Surrogate-model predictions

## monoclinic ZrO2, Zr monovacancy and the Y-on-Zr substitution side by side
surrogate HSE06 results
binding energy, neutral complex from neutral partners: 0.03 eV

## β-Si3N4, 1NN complex of Zn occupying one Si site with the Re_Si substitutional defect
ML-HSE06 results
remark: shallow levels aren't counted
-1/-2 charge-state transition energy above the VBM: 4.06 eV

## wurtzite GaN, Li at a site normally held by Ga paired with one Ni atom in an interstitial position at nearest-neighbour distance
estimated HSE06 results
neutral-state association energy: 4.27 eV

## polar orthorhombic HfO2 (Pca21), single Li interstitial as a nearest neighbour of the Sc_Hf substitutional defect
surrogate HSE06 results
remark: shallow levels aren't counted
transition level above valence band (+1/0): 0.51 eV

## diamond-cubic Ge (Fd-3m), H_i-N_i pair
ML-estimated HSE06 results
binding energy at E_F = the valence band's top: 1.43 eV

## cubic BAs (F-43m), one I atom in place of a host As atom and an interstitial Fe atom on neighbouring sites
estimated HSE06 results
remark: shallow levels aren't counted
ε(+2/0) referenced to the valence band edge: 1.3 eV

## silicon, Na_Si-V_Si complex
ML-HSE06 results
remark: shallow levels aren't counted
0/-1 level relative to the VBM: 0.53 eV

## zinc-blende InP (F-43m), Si_In substitution paired with an extra, interstitial Cu atom
ML-predicted HSE06 results
stabilization energy of the pair in Si_In(+1) + Cu_i(+1) → Si_In–Cu_i(+2): -0.26 eV

## hexagonal BN, Si in place of one B atom beside a N_B substitution
ML-predicted HSE06 results
complex binding energy with E_F at the valence band's top: -0.99 eV

## theta-Al2O3, 1NN complex of substitutional Fe on the Al site with the N-on-O substitution
estimated HSE06 results
binding energy of the +3 complex: 0.16 eV

## zinc-blende GaAs, complex of a Nb atom occupying a Ga site and substitutional Si on the Ga sublattice
ML-HSE06 results
defect-pair binding energy for Nb_Ga(+1) + Si_Ga(+1) → Nb_Ga–Si_Ga(+2): -0.24 eV

## rhombohedral LaAlO3, Li interstitial immediately neighbouring Ni at an interstitial site
ML-HSE06 results
binding energy for Li_i(+1) + Ni_i(+1) → Li_i–Ni_i(+2): -0.02 eV

## bixbyite In2O3, Zr on the In sublattice in the first coordination shell of a single Ag atom replacing In
surrogate HSE06 results
remark: shallow levels aren't counted
transition level for +1/0 relative to the VBM: 0.77 eV

## wurtzite AlN, As on the N sublattice adjacent to a single Mo atom replacing Al
ML-HSE06 results
defect-pair binding energy for As_N(0) + Mo_Al(-2) → As_N–Mo_Al(-2): 1.1 eV

## WSe2 (P63/mmc), iodine migration by the interstitial mechanism, bulk 2H, charge -1
ML-HSE06 results
energy barrier for diffusion (excluding formation): 1.35 eV

## zinc-blende ZnSe, Cl on Se's site next to Te on Se's site
surrogate HSE06 results
binding energy when E_F lies at the conduction band's bottom: 0.11 eV